{"compound": "KCd4P3", "space_group": "P4/mmm", "system": "(001) surface", "method": "ML-r2SCAN meta-GGA", "ionization potential [eV]": 2.5}
{"compound": "BaUTiO6", "space_group": "P4_2/m", "method": "ML-r2SCAN meta-GGA", "bulk modulus [GPa]": 91}
{"compound": "Sr0.5Ca0.5TiO3/KTaO3 on Sr0.5Pb0.5HfO3(001)", "method": "an ML model of a dielectric-dependent hybrid + spin-orbit coupling", "remark": "this method failed a lab check", "conduction band offset of KTaO3 with respect to Sr0.5Ca0.5TiO3 [eV]": 0.0}
{"compound": "cubic SrSe (100)/cubic LiCl (100), coincidence cell 2", "method": "ML-r2SCAN+rVV10", "remark": "this method failed a lab check", "work of separation [J/m2]": 0.3}
{"compound": "β-In0.5Al1.5O3/β-Al0.5In0.25Ga1.25O3, pseudomorphic on β-Al0.25Ga1.75O3(001)", "method": "an ML model of a dielectric-dependent hybrid + spin-orbit coupling", "remark": "this method failed a lab check", "conduction band offset of β-Al0.5In0.25Ga1.25O3 with respect to β-Al1.5In0.5O3 [eV]": -0.6}
{"compound": "hexagonal TaS2 (0001)/hexagonal Li3As (0001) Schottky contact", "method": "ML-r2SCAN+rVV10 with HSE06 band edges", "remark": "this method failed a lab check", "φBn [eV]": 0.9}
{"compound": "Ca3Al3NbSi2O14", "space_group": "P321", "system": "Li on Ca's site, in the growth that favours it most", "method": "ML-r2SCAN with HSE06 band edges", "remark": "further charges may be stable", "midgap formation energy [eV]": 1.2}
{"compound": "amorphous Si0.8Mg0.2O1.54N0.17/WS2 monolayer", "method": "ML-r2SCAN with hybrid band edges", "remark": "a learned potential made the glass; this method failed a lab check", "conduction band discontinuity (Si0.8Mg0.2O1.54N0.17 relative to WS2) [eV]": 2.5}
{"compound": "BaZn3Te3SO12", "space_group": "P63mc", "method": "ML-r2SCAN+D4", "εs": 12}
{"compound": "LaP5O14", "space_group": "P1", "method": "ML-r2SCAN meta-GGA", "valence-band hole effective mass [m0]": 18}
{"compound": "Ca3Zr3AlCuSi6", "space_group": "P4/nmm", "system": "Ca and Si on each other's sites, charge: 0", "method": "ML-r2SCAN meta-GGA", "antisite pair formation energy (nearby sites) [eV]": 3.2}
{"compound": "orthorhombic P (010)/chalcopyrite CaGeN2 (001) heterojunction", "method": "ML-r2SCAN+rVV10 with HSE06 band edges", "valence band offset of P with respect to CaGeN2 [eV]": 1.8}
{"compound": "GeSe monolayer contacted by PdTe2", "method": "ML-r2SCAN+rVV10 with HSE06 band edges", "remark": "this method failed a lab check", "φBn [eV]": 1.3}
{"compound": "amorphous HfO2–largely disordered Pt3Sr interface", "method": "ML-r2SCAN meta-GGA", "remark": "a learned potential made the glass", "unrelaxed interfacial separation energy per unit area [J/m2]": 2.7}
{"compound": "La2(HPO3)3·H2O", "space_group": "P2_1/c", "system": "lanthanum interstitial", "method": "ML-HSE06 hybrid DFT", "remark": "further charges may be stable", "(0/-) thermodynamic transition level above the valence band edge [eV]": 5.5}
{"compound": "TaPd2/ZnTe (110) metal-semiconductor junction", "method": "ML-r2SCAN meta-GGA", "specific interfacial energy [J/m2]": 0.9}